Zn₀.₅Sn₀.₃₇Ge₀.₁₃O₁.₅ glass by ML-r²SCAN (remark: a learned potential made the glass) -> static dielectric constant 13.6